Estimates, from a fitted model

Columns: ML-estimated enthalpy of formation from the elements [eV per atom]; ML-estimated bulk modulus [gigapascals]; ML-estimated Debye temperature [K]; ML-estimated rigidity [GPa]
CaH8O8S -1.5 31.3 378 13
LaBiO3 -2.5 74 264 34
In0.61Bi0.39TeI -0.39 19.2 127 10
ordered Mg0.625Zn0.375O (space group R-3m) -2.6 166 712 100
Cd2O6 -0.53 74 315 28
Sm(HSe)3 (space group P63/m) -0.8 28.6 207 14
FeNiB2 -0.33 251 693 130
SrTl3Ag3I6Br2 -0.8 19.9 113 9
Hf5Si3 -0.8 146 354 100
CaFe(GeO3)2 -2.2 108 447 49
TmMg2 -0.10 48.1 275 26
Ge6Pt3Xe2 -0.32 93 219 35
CuSr -0.06 23.6 173 10
Sr3ZnAsBr5 -1.9 28.4 194 15
Pd3Mg5 -0.56 76 305 30
Pr0.01Lu0.99Cu5 -0.19 117 298 46